Machine-learning estimates, not calculations

Within surrogate HSE06, Sn on C's site next to interstitial K in diamond (remark: shallow levels aren't counted) is found to have a +1/-1 level below the conduction band minimum of 0.18 eV.
Within ML-HSE06, N on the O sublattice and an empty O lattice site side by side in monoclinic HfO2 (remark: shallow levels aren't counted) is found to have a +1/0 level relative to the VBM of 4.04 eV.
Within estimated r2SCAN, vacancy-assisted Ge on Zn sites (with V_Zn) in charge state 0 in wurtzite ZnO is found to have a diffusion barrier of 1.89 eV.
Within estimated HSE06, Sb on the Zr sublattice paired with the Mg-on-Si substitution at nearest-neighbour distance in ZrSiO4 (I41/amd) (remark: shallow levels aren't counted) is found to have a transition level above valence band (-1/-3) of 4.94 eV.
The nearest-neighbour configuration of Be at an interstitial site and a single S atom replacing N in wurtzite GaN (P63mc) was studied in estimated HSE06 (remark: shallow levels aren't counted), where its ε(+3/+1) referenced to the valence band edge equals 2.82 eV.
Within estimated HSE06, Ti occupying one La site and substitutional As on the La site side by side in hexagonal La2O3 (P-3m1) is found to have an energy gain upon As_La(-4) + Ti_La(0) → As_La–Ti_La(-4) of 0.53 eV.
Pd on interstitial sites in charge state 0 in Sc2O3 (bixbyite) was studied in ML-estimated r2SCAN, where its migration enthalpy equals 0.82 eV.
Within ML-estimated HSE06, Ti substituting for Si in the first coordination shell of one Ti atom in place of a host Si atom in 4H-SiC (P63mc) (remark: shallow levels aren't counted) is found to have a thermodynamic 0/-1 level above the valence band of 2.85 eV.